BiGeSe$_{3}$ (P-31m, No. 162) | ML-r2SCAN and r2SCAN+rVV10 | maximum polar-mode LO frequency ω$_{LO}$: 291 cm⁻¹
ordered Sn$_{0.5}$Si$_{0.5}$S$_{2}$ (P-42c, No. 112) | ML-r2SCAN+rVV10 and r2SCAN | maximum polar-mode LO frequency ω$_{LO}$: 563 cm⁻¹
InLa$_{3}$N$_{4}$ (Cm, No. 8) | ML-r2SCAN | maximum polar-mode LO frequency ω$_{LO}$: 594 cm⁻¹
scandium tungstate (C2/c, No. 15) | ML-r2SCAN | maximum polar-mode LO frequency ω$_{LO}$: 987 cm⁻¹
AsH$_{2}$O$_{3}$Tl (Pna2$_{1}$, No. 33) | ML-r2SCAN | maximum polar-mode LO frequency ω$_{LO}$: 2916 cm⁻¹
CrF$_{7}$K$_{3}$ (P4/mbm, No. 127) | ML-r2SCAN+U and HSE06 | maximum polar-mode LO frequency ω$_{LO}$: 675 cm⁻¹
MgO$_{8}$TiV$_{2}$ (C2/m, No. 12) | ML-r2SCAN | maximum polar-mode LO frequency ω$_{LO}$: 1024 cm⁻¹
Br$_{6}$CsMgSc (P312, No. 149) | ML-r2SCAN and r2SCAN+rVV10 | maximum polar-mode LO frequency ω$_{LO}$: 308 cm⁻¹
ordered Ta$_{0.75}$Nb$_{0.25}$OF$_{3}$ (P-62m, No. 189) | ML-r2SCAN and r2SCAN+rVV10 | maximum polar-mode LO frequency ω$_{LO}$: 1012 cm⁻¹
Ba$_{2}$S$_{5}$ZnZr (Cmc2$_{1}$, No. 36) | ML-r2SCAN | maximum polar-mode LO frequency ω$_{LO}$: 359 cm⁻¹
Br$_{2}$I$_{2}$N$_{4}$O$_{2}$Zr$_{5}$ (C2/m, No. 12) | ML-r2SCAN | maximum polar-mode LO frequency ω$_{LO}$: 781 cm⁻¹
Hf$_{2}$MoO$_{6}$ (P-1, No. 2) | ML-r2SCAN+U and HSE06 | maximum polar-mode LO frequency ω$_{LO}$: 789 cm⁻¹